Estimated by a model fitted to DFT

Formula & Functional & Remark & Work of separation [J/m²] \\
\hline
cubic SrTl(110)/cubic ZrOS(110) & ML-predicted r2SCAN+rVV10 & this method failed a lab check: work of separation & 1.4 \\
cubic CoAl(110)/rhombohedral CsICl₂(011̄2) & ML-predicted r2SCAN+rVV10 & this method failed a lab check: work of separation & 1.6 \\
Fm-3m HfC(100) on P-6m2 NbN(10-10) & ML-predicted r2SCAN+rVV10 & - & 1.4 \\
cubic VH₂(111)/orthorhombic Ag₂SeO₄(001) & ML-predicted r2SCAN+rVV10 & this method failed a lab check: work of separation & 1.4 \\
monoclinic ZnSiO₃(100)/orthorhombic RuAs₂(010) & ML-predicted r2SCAN+rVV10 & - & 0.8 \\
Pm-3m LaPb3(110) on P42/mnm IrO2(110) & ML-predicted r2SCAN+rVV10 & - & 3 \\
bcc Li(100)/monoclinic ScTaO₄(111̄) & ML-predicted r2SCAN+rVV10 & this method failed a lab check: work of separation & 1.2 \\
orthorhombic Pd₃Te₂(010)/cubic AlP(110) & ML-predicted r2SCAN+rVV10 & this method failed a lab check: work of separation & 1.1 \\
trigonal TiTe₂(0001)/tetragonal MoSi₂(110) & ML-predicted r2SCAN+rVV10 & - & 1 \\
tetragonal FePt(001)/rhombohedral CuInO₂(112̄0) & ML-predicted r2SCAN+rVV10 & this method failed a lab check: work of separation & 2 \\
C2/m Sr2Ru3O10(10-1) on P4/mmm FePt(100) & ML-predicted r2SCAN+rVV10 & - & 3.7 \\
orthorhombic SrSi₆N₈(100)/monoclinic MgWO₄(010) & ML-predicted r2SCAN+rVV10 & - & 1.9 \\
orthorhombic PdSe₂(001)/cubic ZnGa₂O₄(100) & ML-predicted r2SCAN+rVV10 & - & 0.6 \\
P63/mmc Cd(0001) on Fm-3m Cu(100) & ML-predicted r2SCAN+rVV10 & - & 2.2 \\
Fd-3m Ge(100) on Fd-3m Si(110) & ML-predicted r2SCAN+rVV10 & - & 2.1 \\
C15 NdPt₂(110)/cubic ScPt(110) & ML-predicted r2SCAN+rVV10 & - & 2.9 \\
CuPd(110) on TiC(001) (rock salt structure) & ML-predicted r2SCAN+rVV10 & this method has passed no lab check, and failed one on pairs that react & 2.7 \\
Pa-3 SrN2O6(110) on Pm-3m SrTiO3(110) & ML-predicted r2SCAN+rVV10 & - & 0.7 \\
orthorhombic IrGe(011)/cubic SrO(100) & ML-predicted r2SCAN+rVV10 & this method failed a lab check: work of separation & 1.3 \\
cubic YH₂(111)/cubic Mo₃Ga(111) & ML-predicted r2SCAN+rVV10 & - & 2.6 \\
bcc Li(100)/cubic TbHg(111) & ML-predicted r2SCAN+rVV10 & - & 1.5 \\
Im-3m Nb(100) on Fm-3m La(110) & ML-predicted r2SCAN+rVV10 & - & 2.7 \\
C15 NdMg₂(110)/cubic LaMg₂(100) & ML-predicted r2SCAN+rVV10 & - & 1.8 \\
Fm-3m RbH(100) on P-3m1 SrMg2N2(0001) & ML-predicted r2SCAN+rVV10 & - & 0.4 \\